Machine-learning estimates, not calculations

- cubic SrTl (100)/cubic CdSe (100): ML-estimated r²SCAN+rVV10 (remark: this method failed a lab check: work of separation) work per unit area to separate the interface into two free surfaces 1.91 J/m2
- tetragonal Cr5B3 (001)/cubic FeS2 (100): ML-estimated r²SCAN+rVV10 (remark: this method failed a lab check: work of separation) work per unit area to separate the interface into two free surfaces 4.03 J/m2